Estimates for ideal, clean interfaces

Compound, Theory, Remark, Ideal work of separation (W_sep) [J m-2]
Sb(0001) on C-ended Ti3AlC(111) (antiperovskite structure), ML-r²SCAN+rVV10, "this method has passed no lab check, and failed one on pairs that react", 1.29